Task: estimate the ML-r²SCAN result for MgMo<sub>2</sub>In<sub>3</sub> (Cmmm).
Answer: average interband contribution to Im(ε) in the 800–2500 nm range 23

Task: estimate the ML-r2SCAN+rVV10 result for CrSbS3 (Pnma).
Answer: F<sub>vib</sub>(50 K) 40 meV/atom